Formula & Symmetry & System & Theory & Remark & (0/1-) defect level above the top of the valence band [eV] \\
\hline
Ga$_3$AlN$_4$ & Pm, #6 & C atom occupying a N lattice site & ML-HSE06 & further charges may be stable & 1.00 \\
Ba$_6$HfIn$_6$Cu$_4$Se$_{19}$ & Cm, #8 & Cd atom occupying an In lattice site & ML-HSE06 & further charges may be stable & 0.14 \\
Zn2TeS & I-42d & Li on Zn's site & ML-HSE06 & further charges may be stable & 0.10 \\
Cu$_2$WO$_4$ & P$\bar{1}$, #2 & Nb atom occupying a W lattice site & ML-r2SCAN with HSE06 band edges & further charges may be stable & 0.73 \\
Hf2TeO6 & C2/c & Hf vacancy & ML-HSE06 & further charges may be stable & 1.07 \\
BaBi$_2$B$_4$O$_{10}$ & P2$_1$/c, #14 & S atom occupying a Bi lattice site & ML-r2SCAN with HSE06 band edges & further charges may be stable & 2.53 \\
BaAu2SnS4 & C2221 & K on Ba's site & ML-r2SCAN+rVV10 with HSE06 band edges & further charges may be stable & 0.01 \\
CdCl$_2$ & Ibam, #72 & Li atom occupying a Cd lattice site & ML-r2SCAN+rVV10 with HSE06 band edges & further charges may be stable & 1.39 \\
SnS$_2$ & P$\bar{3}$m1, #164 & Er atom occupying a Sn lattice site & ML-r2SCAN+rVV10 with HSE06 band edges & further charges may be stable; 4f levels left out & 0.57 \\
Ba$_3$Sr$_3$Sb$_2$N$_2$ & P6$_3$/mmc, #194 & K atom occupying a Ba lattice site & ML-HSE06 & further charges may be stable & 0.00 \\
Y$_2$O$_2$(O$_2$) & C2/m, #12 & Br atom occupying an O lattice site & ML-r2SCAN with HSE06 band edges & further charges may be stable & 2.73 \\
Ga$_2$AlN$_3$ & Imm2, #44 & In atom occupying an Al lattice site & ML-DD-RSH-CAM & further charges may be stable & 4.71 \\
GaGeAs$_2$ & P$\bar{3}$m1, #164 & As-on-Ge antisite & ML-r2SCAN with HSE06 band edges & further charges may be stable & 0.59 \\
AgAlTeS & I2$_1$2$_1$2$_1$, #24 & Ag-site vacancy & ML-r2SCAN+rVV10 with HSE06 band edges & further charges may be stable & 0.17 \\
chalcopyrite CaGeN$_2$ & - & Co atom occupying a Ge lattice site & ML-r2SCAN with HSE06 band edges & further charges may be stable & 1.68 \\
Ba$_2$Sn & Pnma, #62 & In atom occupying a Sn lattice site & ML-HSE06 & further charges may be stable & 0.25 \\